Learned estimates of DFT results for real and hypothetical materials:

Task: estimate the ML-r²SCAN result for orthorhombic W3Ta2HfN3 (Pmmn, no. 59).
Answer: modulus of elasticity in shear 186 GPa

Task: estimate the ML-r2SCAN+rVV10 result for amorphous 69.2SnO2–22.7GeO2–8.1Al2O3 (mol%) (remark: a learned potential made the glass).
Answer: formation energy relative to the pure elements -1.90 eV per atom

Task: estimate the ML-r2SCAN+rVV10 result for the (124) surface of Ga4SbP3 (Amm2).
Answer: surface energy γ 0.87 J m⁻²

Task: estimate the ML-r²SCAN result for Cu and Mn on each other's sites in MnCu (Pm-3m) (charge: 0).
Answer: formation energy of a close antisite pair 0.14 eV

Task: estimate the ML-HSE06 result for monoclinic Ti5Cu2Te4O21 (C2, no. 5).
Answer: clamped-ion dielectric permittivity ε(∞) 4.99

Task: estimate the ML-r2SCAN+rVV10 result for the AgMg(110)/rock salt-type KCl(001) interface (remark: this method failed a lab check).
Answer: work of interfacial separation per unit area 0.28 J m⁻²

Q: What does ML-r²SCAN give for the (0 0 1) face of monoclinic NiCo8Fe8Ga2 (C2/c, no. 15)?
A: The vacuum work function is 4.49 eV.

Q: What does ML-r2SCAN+rVV10 give for TaIr3(111) (Pm-3m)/LuSn3(111) (Pm-3m), fit 2 (remark: this method failed a lab check)?
A: The interface separation energy is 3.24 J m⁻².